{"formula": "SrSn2O5", "sg": "Cmcm, #63", "xc": "ML-DFT-r2SCAN", "mean κ_lat at 300 K with no phonon–isotope scattering (r2SCAN phonon BTE) [W/(m K)]": 2.7}
{"formula": "CrO(PO4)", "sg": "P4/n", "case": "at 300 K", "xc": "ML-r2SCAN+U", "isotope-pure lattice thermal conductivity (LTC) [W/(m K)]": 10}
{"formula": "GaV3O9", "sg": "P2/c, #13", "case": "for T = 300 K", "xc": "ML-r2SCAN+U", "isotope-pure lattice thermal conductivity (LTC) [W/(m K)]": 2.6}
{"formula": "Be2Sn2SbP3", "sg": "C2, #5", "case": "for T = 300 K", "xc": "ML-r2SCAN+rVV10", "isotope-pure lattice thermal conductivity (LTC) [W/(m K)]": 26}
{"formula": "Ca2Mn3O8", "sg": "P-1, #2", "case": "for T = 300 K", "xc": "ML-r2SCAN+U", "isotope-pure lattice thermal conductivity (LTC) [W/(m K)]": 15}
{"formula": "CaInAlF6", "sg": "P3m1", "case": "at 300 K", "xc": "ML-DFT-r2SCAN", "isotope-pure lattice thermal conductivity (LTC) [W/(m K)]": 1.0}
{"formula": "ScHf(CN2)2N", "sg": "C2, #5", "case": "for T = 300 K", "xc": "ML-DFT-r2SCAN", "isotope-pure lattice thermal conductivity (LTC) [W/(m K)]": 5}
{"formula": "CrThAsO6", "sg": "P-31c, #163", "case": "for T = 300 K", "xc": "ML-r2SCAN+U", "isotope-pure lattice thermal conductivity (LTC) [W/(m K)]": 9}